# Properties predicted by machine learning for known or invented materials (not first-principles results)

Crystal	Functional	Remark	Work of separation [J m⁻²]
bilayer Hf$_{5}$P$_{2}$Se$_{4}$	ML-r²SCAN+rVV10	this method failed a lab check	0.386
bilayer ZrNI	ML-r²SCAN+rVV10	this method failed a lab check	0.261
bilayer PdSO$_{3}$	ML-r²SCAN+rVV10	this method failed a lab check	0.309
bilayer CrBr$_{3}$	ML-r²SCAN+rVV10	this method failed a lab check	0.202
bilayer Pd$_{5}$InI$_{2}$	ML-r²SCAN+rVV10	this method failed a lab check	0.408
bilayer FeBr$_{2}$	ML-r²SCAN+rVV10	this method failed a lab check	0.214
bilayer TiNBr	ML-r²SCAN+rVV10	this method failed a lab check	0.245
bilayer Pt$_{2}$KS$_{3}$	ML-r²SCAN+rVV10	this method failed a lab check	0.387
bilayer CaSb2F12	ML-r²SCAN+rVV10	this method failed a lab check	0.252
bilayer WFeCl$_{5}$	ML-r²SCAN+rVV10	this method failed a lab check	0.214
bilayer SiH	ML-r²SCAN+rVV10	this method failed a lab check	0.155
bilayer TaTe$_{2}$	ML-r²SCAN+rVV10	this method failed a lab check	0.413
bilayer Ta$_{2}$PdTe$_{6}$	ML-r²SCAN+rVV10	this method failed a lab check	0.352
bilayer Mo$_{6}$CuS$_{6}$	ML-r²SCAN+rVV10	this method failed a lab check	0.375
bilayer PdSe$_{2}$Cl	ML-r²SCAN+rVV10	this method failed a lab check	0.363
bilayer Li$_{2}$Pt(OAg)$_{6}$	ML-r²SCAN+rVV10	this method failed a lab check	0.430
bilayer CaNiI$_{4}$O$_{12}$	ML-r²SCAN+rVV10	this method failed a lab check	0.722
bilayer CrOI	ML-r²SCAN+rVV10	this method failed a lab check	0.265
bilayer AcOI	ML-r²SCAN+rVV10	this method failed a lab check	0.274
bilayer GeSbSe	ML-r²SCAN+rVV10	this method failed a lab check	0.292
bilayer Mn5S2I6	ML-r²SCAN+rVV10	this method failed a lab check	0.240
double-layer FeCoTe4	ML-r²SCAN+rVV10	this method failed a lab check	0.566
bilayer SrHBr	ML-r²SCAN+rVV10	this method failed a lab check	0.320
bilayer VSiTe3	ML-r²SCAN+rVV10	this method failed a lab check	0.290
bilayer TaNiTe$_{5}$	ML-r²SCAN+rVV10	this method failed a lab check	0.347
bilayer YOCl	ML-r²SCAN+rVV10	this method failed a lab check	0.266
bilayer Ta$_{2}$S	ML-r²SCAN+rVV10	this method failed a lab check	0.622
bilayer CoS2	ML-r²SCAN+rVV10	this method failed a lab check	0.711
bilayer NbP$_{4}$Br	ML-r²SCAN+rVV10	this method failed a lab check	0.307
bilayer BiBr$_{3}$	ML-r²SCAN+rVV10	this method failed a lab check	0.179
bilayer CuAlP$_{2}$Se$_{6}$	ML-r²SCAN+rVV10	this method failed a lab check	0.270